A fitted model's guesses for materials that may not exist (not simulated directly)

## Fe₂BiLaO₆ (R3)
ML-r2SCAN+U results
vibrational Helmholtz energy A_vib at 100 K: 52.8 meV per atom